Estimates for ideal, clean interfaces

Crystal  Method  Remark  Result
cerium(111) deposited on lithium niobate (11−20) (lithium niobate type)  ML-r2SCAN+rVV10  this method failed a lab check: a work of adhesion's change between two substrates  work of separation (WoS) 2.02 J m⁻²
zinc(0001) deposited on Re-terminated rhenium diboride (0001) (rhenium diboride type)  ML-r2SCAN+rVV10  this method has passed no lab check, and failed one on pairs that react  work of separation (WoS) 3.09 J m⁻²
Pca21 CoAsS(010) on Fm-3m Rb2Se(110)  ML-r2SCAN+rVV10  -  work of interfacial separation 0.45 J m⁻²
In(101) on BN(0001) (layered boron nitride structure)  ML-r2SCAN+rVV10  this method failed its lab check  work of separation (WoS) 0.27 J m⁻²
hexagonal zinc(0001)/α-B6O(0001)  ML-r2SCAN+rVV10  this method failed a lab check: work of separation  work of interfacial separation 2.18 J m⁻²
AgMg(110) deposited on titanium dioxide (001) (brookite structure)  ML-r2SCAN+rVV10  this method failed a lab check: a work of adhesion's change between two substrates  work of separation (WoS) 1.15 J m⁻²
orthorhombic calcium zirconate (001)/rhombohedral RbLaO2(10-14)  ML-r2SCAN+rVV10  -  work of interfacial separation 0.62 J m⁻²
cubic gallium arsenide (110)/cubic potassium oxide (110)  ML-r2SCAN+rVV10  -  work of interfacial separation 0.86 J m⁻²